Surrogate-model predictions

2H-MoS2, chlorine substitutional on sulfur complexed with a hafnium substitutional on molybdenum (Cl_S–Hf_Mo) by surrogate HSE06 (remark: shallow levels aren't counted) → acceptor ionization energy (0/-1) 0.16 eV
zircon-type HfSiO4, niobium substitutional on hafnium complexed with an oxygen antisite on the hafnium site (Nb_Hf–O_Hf) by estimated HSE06 → binding energy Eb (isolated defects minus complex) for Nb_Hf^{+1} + O_Hf^{+2} -> (Nb_Hf–O_Hf)^{+3} -0.36 eV
h-BN [P63/mmc], N on B's site next to interstitial F by ML-HSE06 → binding energy Eb (isolated defects minus complex) for neutral pair from neutral constituents 3.95 eV
monoclinic HfO2 [P21/c, #14], silver substitutional on hafnium complexed with a tin substitutional on hafnium (Ag_Hf–Sn_Hf) by estimated HSE06 → binding energy Eb (isolated defects minus complex) for Fermi energy at the conduction band edge -0.81 eV
hafnium zirconium oxide HfZrO4 [Pc, #7], lithium substitutional on zirconium complexed with a magnesium substitutional on hafnium (Li_Zr–Mg_Hf), ordered alloy by estimated HSE06 → binding energy Eb (isolated defects minus complex) for neutral pair from neutral constituents 1.53 eV
tetragonal rutile SnO2, lithium substitutional on tin complexed with manganese in an interstitial position (Li_Sn–Mn_i) by surrogate HSE06 → binding energy Eb (isolated defects minus complex) for Li_Sn^{-1} + Mn_i^{+2} -> (Li_Sn–Mn_i)^{+1} 4.69 eV
wurtzite GaN, zirconium substitutional on gallium complexed with lithium in an interstitial position (Zr_Ga–Li_i) by estimated HSE06 → binding energy Eb (isolated defects minus complex) for Fermi energy at mid-gap -0.37 eV
2H-WSe2, tin substitutional on tungsten complexed with fluorine in an interstitial position (Sn_W–F_i) by ML-estimated HSE06 → binding energy Eb (isolated defects minus complex) for Sn_W^{-1} + F_i^{-1} -> (Sn_W–F_i)^{-2} -0.33 eV